Estimates, from a fitted model

Columns: ML-estimated incompressibility [GPa]; ML-estimated thermal conductivity [W/(cm K)]; ML-estimated volume per atom [Å³ per atom]; ML-estimated elastic modulus E [gigapascals]
Mo₃Mn₃N: 230, 0.057, 12.4, 284
tetragonal RuCr₂MnO₈ (P4₂/mnm, no. 136): 200, 0.063, 10.2, 217
Y2N: 100, 0.183, 20, 127
Ba₂RuO₂Cu₂Te₂: 61, 0.0133, 20, 78
V4H4INO6 (P6/mmm): 71, 0.0360, 11.4, 96
silicon mononitride (SiN): 90, 1.01, 12.0, 189
cobalt(III) bromide (CoBr₃): 15, 0.0128, 26, 23.3
SnTaNa₂F₉: 31, 0.0080, 14.2, 36.9
Fe₂Mg₂O₅: 170, 0.102, 10.4, 211
IrCo₃N: 250, 0.135, 10.8, 259
LiAl₀.₆Fe₀.₄Si₂O₆: 120, 0.0460, 11.2, 150
molybdenum monocarbide (MoC): 350, 1.30, 10.3, 546
SbS2: 29, 0.0202, 24, 42.5
Cl₅DyO₉: 22, 0.0220, 17.3, 29.2
Pb₂Sm₂S₇: 58, 0.0076, 24, 74
NbZrAs: 150, 0.140, 18.1, 226